Estimates, from a fitted model

For each compound: ML-estimated band gap [eV]; ML-estimated enthalpy of formation from the elements [eV/at.]; ML-estimated thermal conductivity [W/(cm K)]; ML-estimated T_m [K]
Ti3Ir2S10, 0.74 -1.0 0.125 1402
GaBi0.11As0.89, 0.76 -0.36 0.078 1219
K3ScP1.5Ta0.5S8, 2.4 -1.3 0.0092 1087
NaSb(InSe3)2, 1.7 -0.58 0.0067 888
CdCu2SiSe4, 1.9 -0.48 0.0138 1204
Ga0.71Al0.29As0.83Sb0.17, 1.4 -0.43 0.072 1331
YbI2 (ytterbium diiodide), 2.9 -1.7 0.0099 1082
InSe2, 1.4 -0.47 0.0146 1024